Q: What does ML-r²SCAN+rVV10 shifted to the HSE06 gap give for CaN2I2 [#12]?
A: The direct absorption edge (α = 10 μm⁻¹) is 5.92 eV.

Task: estimate the ML-r²SCAN shifted to the HSE06 gap result for PtZnLa2O6 [#148].
Answer: direct absorption edge (α = 10 μm⁻¹) 4.15 eV

Q: What does ML-r²SCAN shifted to the HSE06 gap give for VTiNa2Se4 [#8]?
A: The direct absorption edge (α = 10 μm⁻¹) is 1.20 eV.

Task: estimate the ML-r²SCAN+rVV10 shifted to the HSE06 gap result for Mg9Ca6Si5P5N25 [#12].
Answer: direct absorption edge (α = 10 μm⁻¹) 5.48 eV

Task: estimate the ML-r²SCAN+U shifted to the HSE06 gap result for Ag2FeCs4F15 [#225].
Answer: direct absorption edge (α = 10 μm⁻¹) 2.13 eV

Q: What does ML-r²SCAN+rVV10 shifted to the HSE06 gap give for PdBe3Fr2I6F4 [#123]?
A: The direct absorption edge (α = 10 μm⁻¹) is 3.00 eV.

Q: What does ML-r²SCAN shifted to the HSE06 gap give for AlF3 (aluminum fluoride) [#18]?
A: The direct absorption edge (α = 10 μm⁻¹) is 10.62 eV.

Task: estimate the ML-r²SCAN+rVV10 shifted to the HSE06 gap result for Ir2Sn18Cu2RbK7 [#160].
Answer: direct absorption edge (α = 10 μm⁻¹) 1.46 eV

Q: What does ML-r²SCAN shifted to the HSE06 gap give for ScAuGeS3 [#63]?
A: The direct absorption edge (α = 10 μm⁻¹) is 2.09 eV.

Task: estimate the ML-r²SCAN shifted to the HSE06 gap result for W4PdZn3N8 [#62].
Answer: direct absorption edge (α = 10 μm⁻¹) 2.13 eV

Task: estimate the ML-r²SCAN shifted to the HSE06 gap result for SrMnH9 [P63/mmc].
Answer: direct absorption edge (α = 10 μm⁻¹) 5.22 eV

Q: What does ML-r²SCAN+rVV10 shifted to the HSE06 gap give for MgZnSe2 [Pmn21]?
A: The direct absorption edge (α = 10 μm⁻¹) is 4.10 eV.

Task: estimate the ML-r²SCAN shifted to the HSE06 gap result for Li7SbN4 [#137].
Answer: direct absorption edge (α = 10 μm⁻¹) 4.03 eV

Q: What does ML-r²SCAN+U shifted to the HSE06 gap give for Sc2NiTiO6 [R-3]?
A: The direct absorption edge (α = 10 μm⁻¹) is 4.64 eV.

Task: estimate the ML-r²SCAN+rVV10 shifted to the HSE06 gap result for CdMgRb4Te4 [#1].
Answer: direct absorption edge (α = 10 μm⁻¹) 3.38 eV

Q: What does ML-r²SCAN+rVV10 shifted to the HSE06 gap give for C16H14N2OS [#4]?
A: The direct absorption edge (α = 10 μm⁻¹) is 3.87 eV.